Neural-network predictions for possibly hypothetical materials (not first-principles results).

Compound  Symmetry  System  Functional  Result
Na₂Ti₃AgO₆  Pm  (010) surface  ML-RPBE  E_ads(O) from RPBE -0.73 eV
GaAl4Sb5  Imm2  (100) surface  an ML model of the study of adsorption in HSE06+D4 (starting from r2SCAN+rVV10's structures)  CO adsorption energy (HSE06+D4) -0.64 eV
NaNb₉C₆S₆  P3̄1m  (101̄0) surface  ML-RPBE  CO adsorption energy (RPBE) -1.11 eV
Sc₄InN₃  P6₃/mmc  (101̄1) surface  ML-RPBE  CO adsorption energy (RPBE) -1.62 eV
Ir₂Sn₃As₃  R3̄  (101̄1) surface  ML-RPBE  E_ads(H) from RPBE -0.28 eV
Pb4SeS3  R-3m  (01-12) surface  ML-DFT (r2SCAN)  DFT-r2SCAN adsorption energy of atomic fluorine 0.38 eV
MoPd₃In₄  P4/mmm  (201) surface  ML-DFT (r2SCAN)  DFT-r2SCAN adsorption energy of atomic hydrogen -0.55 eV
MnZr2Cu3  Cmmm  (010) surface  ML-RPBE  E_ads(H) from RPBE -0.64 eV
ordered MgGa₀.₂₅Al₀.₇₅  P4/mmm  (110) surface  ML-RPBE  E_ads(H) from RPBE -0.08 eV
Sc₂NiSn₆  Cmmm  (111) surface  ML-RPBE  OOH adsorption energy (RPBE) 2.57 eV
BaMn₃Ga₃Rh₅  Cmmm  (101) surface  an ML model of the study of adsorption in HSE06 (starting from r2SCAN's structures)  H adsorption energy (HSE06) -0.79 eV
LiY₁₀Sc₂S₁₁  P3̄m1  (101̄0) surface  ML-RPBE  OH adsorption energy (RPBE) -2.26 eV
Co2Cu2Ni4Ir  I4/mmm  (001) surface  ML-DFT (r2SCAN)  DFT-r2SCAN adsorption energy of atomic oxygen 0.33 eV
ErTc₄Ge₂  Pnnm  (110) surface  an ML model of the study of adsorption in HSE06 (starting from r2SCAN's structures)  ΔE_ads(NH₃) at the HSE06 level -1.11 eV
YbRhSi  Pnma  (101) surface  ML-RPBE  E_ads(C) from RPBE 2.77 eV
MgCuYSiAs  Imm2  (001) surface  an ML model of the study of adsorption in HSE06+D4 (starting from r2SCAN's structures)  O adsorption energy (HSE06+D4) -0.78 eV